formula  space group  case  method  remark  result
PbHfO3/Ba0.5Sr0.5ZrO3 interface grown on Ba0.5Pb0.5SnO3(001)  -  -  an ML model of a dielectric-dependent hybrid + spin-orbit coupling  this method failed a lab check  barrier height for holes going from PbHfO3 to Ba0.5Sr0.5ZrO3 1.2 eV
Ir(001) on O-ended PtCoO2(0001) (delafossite structure)  -  -  ML-r2SCAN+rVV10  this method failed a lab check  work of separation 3.4 J m⁻²
Zr2Ti6Cd4CN3  P-4  -  ML-r2SCAN meta-GGA  -  modulus of rigidity (G) 80 GPa
Li2MgSiO4  Pna21  (210) surface, from the bulk band edges  ML-r2SCAN+U  -  ionisation energy 6.7 eV
silicon lanthanum boron oxynitride glass (Si0.54La0.4B0.06O0.812N0.638)  -  -  ML-r2SCAN meta-GGA  a learned potential made the glass  ε(0) 15
RhGa on a H-terminated diamond(111) substrate  -  -  ML-r2SCAN with HSE06 band edges  this method failed a lab check  n-type Schottky barrier 4.8 eV
Tl3SbSe3  R3m  -  ML-r2SCAN+rVV10  -  electron effective mass 0.4 m0
La  P6_3/mmc  isolated Al solute atom  ML-r2SCAN meta-GGA  -  E_sol relative to the pure solute element -0.7 eV
CsBa4Ge3  I4/mcm  -  ML-r2SCAN meta-GGA  -  intrinsic resistivity at 300 K 226 μΩ cm
a-SiO2–Tl3Y interface  -  -  ML-r2SCAN meta-GGA  a learned potential made the glass; this method failed a lab check  gate electrode EWF 3.8 eV
Ta0.64Al0.25Hf0.11O2.2 glass  -  -  ML-r2SCAN+rVV10  a learned potential made the glass  ΔE_f -3.1 eV/atom
TiTa5Mn6  Cmmm  -  ML-r2SCAN meta-GGA  -  predicted bandgap energy 0.0 eV